1. Si(110) covered by NiGa, with segregated B: ML-r²SCAN energy per unit interface area 0.72 J m-2
2. VNi2 on SiGe(001): ML-r²SCAN energy per unit interface area 0.21 J m-2
3. SiGe(110) covered by Pd₂Ga: ML-r²SCAN energy per unit interface area 0.48 J m-2
4. Si(110) covered by Hf₂Au, with segregated F: ML-r²SCAN energy per unit interface area -0.70 J m-2
5. InAs(110) covered by Sb: ML-r²SCAN energy per unit interface area 0.50 J m-2
6. AlSb(110) covered by Ni₅Ga₃: ML-r²SCAN energy per unit interface area 0.77 J m-2
7. TiPt8 on 6H-SiC(0001): ML-r²SCAN energy per unit interface area 0.03 J m-2
8. GaN(0001) covered by AgZn: ML-r²SCAN energy per unit interface area 1.26 J m-2
9. N-terminated diamond(001) covered by YSn₃: ML-r²SCAN energy per unit interface area 2.30 J m-2
10. Si(001) covered by HfPd₃, with segregated H: ML-r²SCAN energy per unit interface area 0.93 J m-2
11. InAs(001) covered by Pt₂Si: ML-r²SCAN energy per unit interface area 0.88 J m-2
12. AlSb(001) covered by ZrNi₃: ML-r²SCAN energy per unit interface area 0.74 J m-2
13. IrTe2 on AlGaSb2(001): ML-r²SCAN energy per unit interface area 0.41 J m-2
14. F-terminated diamond(001) covered by Ni₂B: ML-r²SCAN energy per unit interface area -1.85 J m-2
15. WNi4 on AlAs(001): ML-r²SCAN energy per unit interface area 0.92 J m-2
16. ZnO(101̄0) covered by InBi: ML-r²SCAN energy per unit interface area 0.76 J m-2
17. InP(110) covered by Hf₂Si: ML-r²SCAN energy per unit interface area 0.40 J m-2
18. InP(001) covered by Co₂Si: ML-r²SCAN energy per unit interface area 1.22 J m-2
19. CdSe(0001̄) covered by V₃Ge: ML-r²SCAN energy per unit interface area 0.57 J m-2
20. MoRh3 on AlGaSb2(001): ML-r²SCAN energy per unit interface area 0.11 J m-2
21. GaN(0001̄) covered by Zr₅Te₄: ML-r²SCAN energy per unit interface area 0.49 J m-2
22. InGaP₂(001) covered by Sn: ML-r²SCAN energy per unit interface area 0.34 J m-2
23. ZnS(001) covered by Bi: ML-r²SCAN energy per unit interface area 0.77 J m-2
24. ZnTe(110) covered by ZrC: ML-r²SCAN energy per unit interface area 0.57 J m-2
25. GaN(0001) covered by ErH₂: ML-r²SCAN energy per unit interface area 0.79 J m-2
26. Mo3Ge on InGaP2(110): ML-r²SCAN energy per unit interface area 1.18 J m-2
27. diamond(001) covered by NbRh: ML-r²SCAN energy per unit interface area 3.80 J m-2
28. Hf3Rh5 on ZnO(0001): ML-r²SCAN energy per unit interface area -1.18 J m-2
29. Ga₂AsSb(001) covered by ErSi: ML-r²SCAN energy per unit interface area -0.11 J m-2
30. In₂AsP(110) covered by Rh₂Si: ML-r²SCAN energy per unit interface area 0.83 J m-2
31. AlGaAs₂(001) covered by MgCu₂: ML-r²SCAN energy per unit interface area 0.53 J m-2
32. AlGaN₂(0001) covered by ZrRu: ML-r²SCAN energy per unit interface area 1.54 J m-2